Surrogate-model predictions

{"formula": "alpha-GaN", "case": "interstitial Co atom with one Cl atom in an interstitial position as its nearest neighbour", "xc": "ML-HSE06", "fixed-charge binding energy for Cl_i(-1) + Co_i(+1) → Cl_i–Co_i(0) [eV]": 0.97}
{"formula": "cubic In2O3", "case": "first-neighbour pair formed by the Ga_In substitutional defect and the Li-on-In substitution", "xc": "estimated HSE06", "remark": "shallow levels aren't counted", "(0/-1) level measured from the valence band maximum [eV]": 1.08}
{"formula": "CoSi2", "case": "Ru on Si moving with a neighbouring V_Si, fluorite-type", "xc": "ML-r2SCAN", "activation energy for migration [eV]": 2.02}
{"formula": "wurtzite ZnO", "sg": "P63mc", "case": "complex of a Lu_Zn substitution and a beryllium atom at an interstitial site", "xc": "ML-HSE06", "E_B (neutral) [eV]": -0.45}
{"formula": "3C-SiC", "sg": "F-43m", "case": "single F interstitial paired with a single Si vacancy at nearest-neighbour distance", "xc": "ML-predicted HSE06", "energy lowering upon pairing, v_Si(-1) + F_i(+1) → v_Si–F_i(0) [eV]": 4.09}
{"formula": "α-quartz SiO2", "sg": "P3221", "case": "nearest-neighbor pair of Ba replacing a Si atom and a B_Si substitution", "xc": "ML-HSE06", "neutral complex dissociation energy [eV]": 2.52}
{"formula": "β-Ga2O3", "case": "Sn occupying one Ga site as a nearest neighbour of an interstitial Ga atom", "xc": "ML-predicted HSE06", "remark": "shallow levels aren't counted", "transition level below conduction band (+4/+2) [eV]": 1.08}
{"formula": "rhombohedral LaAlO3", "case": "W on La's site next to interstitial Cu", "xc": "ML-HSE06", "equilibrium binding energy at the valence band's top [eV]": -0.83}
{"formula": "baddeleyite (ZrO2)", "case": "Sb on Zr's site next to interstitial F", "xc": "ML-predicted HSE06", "remark": "shallow levels aren't counted", "(+1/0) level measured from the valence band maximum [eV]": 0.98}
{"formula": "ferroelectric orthorhombic HfO₂", "case": "Hf on the O site neighboring vanadium at an interstitial site", "xc": "ML-HSE", "remark": "shallow levels aren't counted", "(6+/5+) CTL above the VBM [eV]": 2.3}
{"formula": "alpha-Al2O3", "sg": "R-3c", "case": "H_i defect in the first coordination shell of an extra Cu atom between lattice sites", "xc": "ML-HSE06", "E_B (neutral) [eV]": 4.07}
{"formula": "quartz-type GeO2", "case": "1NN complex of the Fe_Ge substitutional defect with the La_Ge substitutional defect", "xc": "ML-HSE06", "pair binding energy (Fe_Ge(0) + La_Ge(+1) → Fe_Ge–La_Ge(+1)) [eV]": 1.25}